Surrogate-model predictions

We ran ML-HSE06 on the As_Zr-In_Zr pair in monoclinic ZrO2 (remark: shallow levels aren't counted) and found that its energy of the -2/-4 transition below the conduction band bottom is 0.45 eV.
When a beryllium atom at an interstitial site paired with a F_i interstitial in α-Al2O3 is calculated with ML-predicted HSE06, the binding energy of the pair in charge state +3 is -0.32 eV.
When Si on Hf's site next to interstitial C in monoclinic HfO2 (P21/c) is calculated with ML-HSE06 (remark: shallow levels aren't counted), the thermodynamic -3/-4 level above the valence band is 5.53 eV.
When Br interstitial in charge state +3 in zinc-blende GaAs is calculated with ML-r2SCAN, the diffusion barrier is 1.54 eV.